{"compound": "AgBa5Rh2", "space_group": "#140", "method": "ML-r2SCAN meta-GGA", "plasma frequency [eV]": 1.92}
{"compound": "ScRh2Sb", "space_group": "Fm-3m", "method": "ML-r2SCAN meta-GGA", "plasma frequency [eV]": 4.07}
{"compound": "Be7RuV3", "space_group": "#63", "method": "ML-r2SCAN meta-GGA", "plasma frequency [eV]": 2.67}
{"compound": "Hf2Nb8Zn2Mo5", "space_group": "Pm", "method": "ML-r2SCAN meta-GGA", "plasma frequency [eV]": 3.79}
{"compound": "RhPtZn4Si2", "space_group": "P-6m2", "method": "ML-r2SCAN meta-GGA", "plasma frequency [eV]": 5.24}
{"compound": "AgBa2BiO6", "space_group": "#225", "method": "ML-r2SCAN meta-GGA", "plasma frequency [eV]": 2.56}
{"compound": "Mo2NiRu", "space_group": "P4/mmm", "method": "ML-r2SCAN meta-GGA", "plasma frequency [eV]": 6.83}
{"compound": "HfZnZr4", "space_group": "#123", "method": "ML-r2SCAN meta-GGA", "plasma frequency [eV]": 4.01}
{"compound": "BaMg2Ag2Ga2", "space_group": "R-3m", "method": "ML-r2SCAN meta-GGA", "plasma frequency [eV]": 4.65}
{"compound": "Au4Co4LaNi4Y3", "space_group": "#47", "method": "ML-r2SCAN meta-GGA", "plasma frequency [eV]": 2.70}
{"compound": "As4Sc2ThTi", "space_group": "#10", "method": "ML-r2SCAN meta-GGA", "plasma frequency [eV]": 3.38}
{"compound": "Ag5BaMg2", "space_group": "#71", "method": "ML-r2SCAN meta-GGA", "plasma frequency [eV]": 5.09}
{"compound": "Co2ZnO", "space_group": "R3m", "method": "ML-r2SCAN meta-GGA", "plasma frequency [eV]": 3.32}
{"compound": "Co2DyGa2Pt8Sr5", "space_group": "#5", "method": "ML-r2SCAN meta-GGA", "plasma frequency [eV]": 2.11}
{"compound": "TiZrWIr", "space_group": "F-43m", "method": "ML-r2SCAN meta-GGA", "plasma frequency [eV]": 5.14}
{"compound": "Mg3Sc2Y", "space_group": "#191", "method": "ML-r2SCAN meta-GGA", "plasma frequency [eV]": 3.14}